* monoclinic AsTb2S6 (space group C2/m): ML-r2SCAN+rVV10 hyperbolic bandwidth 0.31 eV
* orthorhombic ScIrIn2 (space group Cmcm): ML-DFT-r2SCAN hyperbolic bandwidth 0.00 eV
* monoclinic YPd4Ag (space group C2/m): ML-DFT-r2SCAN hyperbolic bandwidth 0.00 eV
* Zn3Ag5Po2Pd4 (space group R3m): ML-DFT-r2SCAN hyperbolic bandwidth 0.00 eV